Estimates from a network trained on simulations for materials that may not exist (not calculations)

| compound | symmetry | method | electron effective mass [m_e] |
|---|---|---|---|
| AcCdSe2I | C2/m | ML-r2SCAN+rVV10 | 0.34 |
| C$_{6}$H$_{4}$F$_{3}$O | P2$_{1}$2$_{1}$2$_{1}$ | ML-r2SCAN+rVV10 | 5.9 |
| B$_{2}$H$_{8}$Cl$_{6}$CuNZr | P2$_{1}$/c | ML-r2SCAN+rVV10 | 13.7 |
| Al$_{6}$Sb$_{2}$AsP$_{7}$ | P2$_{1}$ | ML-r2SCAN+rVV10 | 0.44 |